The numbers that follow are not calculations or measurements: all are machine-learned estimates of what the specified method would give. Some random noise has been added.

The table lists the ML-predicted HSE06 binding energy (separated minus paired, all defects neutral) for a single Ni atom replacing Si as a nearest neighbour of Zr substituting for Si in silicon as 1.7 eV.
In ML-predicted r2SCAN, the interface segregation energy (referenced to the dopant inside the semiconductor, negative if the best interface site attracts it) associated with one vanadium atom in an interstitial position at the interface that Si(110) forms with HfRh3 (remark: an idealized interface) is -2.6 eV.
Q: What is the ML-predicted r2SCAN solute segregation energy (energy with the dopant at its preferred interface site less that with it in the semiconductor) for a single Ga atom replacing Si at the interface between NbPt2 and Si(111) (remark: an idealized interface)? A: -0.7 eV.
The ML-predicted r2SCAN functional places the interfacial dopant segregation energy for P occupying one Ge site at the Ge(111) face beneath a layer of Ni2Si (remark: an idealized interface) at about -1.2 eV.
Our ML-predicted r2SCAN+rVV10 estimate of the work of separation (relaxed, with the impurity staying on whichever surface gives the lower energy) for TiN(001)/HfO2(100) (polar orthorhombic hafnia structure) with F at a dose of 5.5e14 cm^-2 between film and substrate (remark: this method failed a lab check: a work of adhesion's change between two substrates) is 1.73 J/m2.
For O substituting for C and the Au-on-Si substitution on neighbouring sites in SiC (F-43m), the defect binding energy (pair and separate parts all uncharged, positive means bound) expected from ML-predicted HSE06 is about 3.2 eV.
Density functional theory with ML-predicted HSE06 puts the pair dissociation energy (energy needed to split the neutral pair into isolated neutral defects) for a defect pair in SiGe, ordered as zinc blende (the real alloy is random) with one N atom in an interstitial position next to substitutional Co on the Ge site at 1.5 eV.
The binding energy (energy released when two neutral defects form a neutral pair) that ML-predicted HSE06 assigns to P at a site normally held by O immediately neighbouring Te occupying one O site in bixbyite Y2O3 is about 1.70 eV.
This section concerns the nearest-neighbour pair of Ag occupying one Si site and the Ru interstitial in Si (Fd-3m), whose neutral-pair binding energy in ML-predicted HSE06 is 1.6 eV.
Note that the ML-predicted HSE06 defect binding energy (pair and separate parts all uncharged, positive means bound) for H on the As sublattice and an extra Pt atom between lattice sites in adjacent positions in the InGaAs2 lattice is 1.76 eV.
With the ML-predicted HSE06 functional, the stepwise interstitial binding energy for interstitial Cr held at a vacant site bordered by two Ge in substitutional positions in Si (Fd-3m) (remark: all defects neutral) works out to 3.19 eV.
Result for interstitial W in the first coordination shell of the Sb-on-Al substitution in rhombohedral LaAlO3 (remark: all defects neutral), ML-predicted HSE06 level, pair binding energy: 0.7 eV.
Here the separation energy per unit area (after relaxation, impurity kept on the side that minimizes the energy) for Al(111)/TiSi-ended Ti5Si3(0001) (Mn5Si3 structure) with N at 1/4 monolayer coverage between film and substrate (remark: this method has passed no lab check, and failed one on pairs that react) is given by ML-predicted r2SCAN+rVV10 as 2.38 J/m2.
For reference, the ML-predicted HSE06 neutral-state binding energy for the 1NN complex of the Ag-on-Ge substitution with the Ti-on-Ge substitution in germanium is about 0.32 eV.
For the Zr interstitial where NbN meets Ge(110) (remark: an idealized interface), the best-site segregation energy at the ML-predicted r2SCAN level of theory is -3.77 eV.
The short answer is that the ML-predicted HSE06 association energy (energy released on pairing, with all species neutral) for the 1NN complex of Sr occupying one Sn site with Te at a site normally held by O in litharge-type SnO is about -0.30 eV.
In ML-predicted r2SCAN+rVV10, the relaxed work of separation associated with wurtzite-type ZnO(10-10) coated with Cu(001), with B at a coverage of 1/3 ML at the boundary (remark: this method failed a lab check: a work of adhesion's change between two substrates) is about 2.45 J/m².
We report the ML-predicted r2SCAN+rVV10 relaxed separation work for Rh(111) deposited over a sheet density of 4.0e14 N atoms per cm² on MgO(110) (rock salt structure) (remark: this method failed a lab check: a work of adhesion's change between two substrates) as 1.59 J/m2.
